Estimated by a model fitted to DFT

According to ML-estimated HSE06, In replacing Cd next to Mn replacing Cd ($\mathrm{In_{Cd}}$–$\mathrm{Mn_{Cd}}$) in CdTe (remark: shallow levels aren't counted) has an ε(0/+) − E$_v$ of 1.02 eV. According to ML-estimated HSE06, Ga replacing W next to Si replacing W ($\mathrm{Ga_{W}}$–$\mathrm{Si_{W}}$) in 2H-WS$_2$ [P6$_3$/mmc] has a pair binding energy (isolated defects minus complex) for ($\mathrm{Ga_{W}}$-$\mathrm{Si_{W}}$)$^{2-}$ from $\mathrm{Ga_{W}}^{-}$ + $\mathrm{Si_{W}}^{-}$ of 0.04 eV. At the ML-HSE06 level, Lu on Hf's site next to Sr on Hf's site in HfO2 [Pca21] shows a pair binding energy (isolated defects minus complex) for ($\mathrm{Lu_{Hf}}$-$\mathrm{Sr_{Hf}}$)$^{0}$ from $\mathrm{Lu_{Hf}}^{-}$ + $\mathrm{Sr_{Hf}}^{+}$ of 0.4 eV. At the ML-predicted r²SCAN level, $\mathrm{V_{O}}$-mediated $\mathrm{C_{O}}$ diffusion in tetragonal ZrO$_2$ (q = -2) shows a migration barrier of 2.68 eV. According to ML-estimated HSE06, a F substitutional next to a Ga substitutional ($\mathrm{F_{C}}$–$\mathrm{Ga_{C}}$) in C [Fd$\bar{3}$m] (remark: shallow levels aren't counted) has an ε(-/0) − E$_v$ of 3.32 eV. At the estimated HSE06 level, Sn on C's site next to interstitial N in 4H-SiC [P63mc] shows a pair binding energy (isolated defects minus complex) for ($\mathrm{Sn_{C}}$-$\mathrm{N_{i}}$)$^{+}$ from $\mathrm{Sn_{C}}^{0}$ + $\mathrm{N_{i}}^{+}$ of 0.58 eV. According to estimated r²SCAN, $\mathrm{V_{O}}$-mediated $\mathrm{P_{O}}$ diffusion in α-quartz SiO$_2$ (q = +1) has a migration barrier of 3.9 eV. According to estimated HSE06, Ga replacing Sr next to Zn replacing Ti ($\mathrm{Ga_{Sr}}$–$\mathrm{Zn_{Ti}}$) in tetragonal SrTiO$_3$ (remark: shallow levels aren't counted) has an ε(3-/-) − E$_v$ of 3.27 eV.